ML estimates (not first-principles results):

Calculations on the junction between Ga0.1875Al0.8125P and Ga0.75Al0.25P, pseudomorphic on GaP(001) with ML-HSE06 with spin–orbit coupling (remark: this method failed a lab check) yield an electron barrier from the first layer into the second of 0.36 eV.
With ML-r2SCAN+rVV10, we obtain for ZnSnSb2(100) with a TaS2(0001) overlayer (remark: this method failed a lab check) a work of separation of 0.46 J/m².
With ML-DFT-r2SCAN, we obtain for a (015) slab of orthorhombic Y2CoNi9 (space group Imm2) an adsorption energy of H by r2SCAN of -0.93 eV.
Calculations on a (01-11) slab of trigonal Sr3Cu4Ga4 (space group P3m1) with ML-DFT-r2SCAN yield an adsorption energy of H2O by r2SCAN of -0.80 eV.
With ML-r2SCAN with HSE06 band edges, we obtain for K at the Ba position (K_Ba) in orthorhombic Ba2Cd2O5 (space group Ima2) (growth conditions most conducive to defect formation) (remark: further charges may be stable) a formation energy with Fermi level in mid gap of 0.51 eV.
Calculations on tetragonal MgInGaSe4 (space group I-4) with ML-r2SCAN+rVV10 (remark: without LO-TO splitting) yield a highest zone-center phonon frequency of 292 cm-1.
With ML-DFT-r2SCAN, we obtain for a NbSr electrode on amorphous Al2O3 (remark: a learned potential made the glass; this method failed a lab check) an effective work function of 3.27 eV.
Calculations on hexagonal Ba2NaSi2C6S3 (space group P-62m) with ML-DFT-PBEsol yield a bulk modulus of 77 GPa.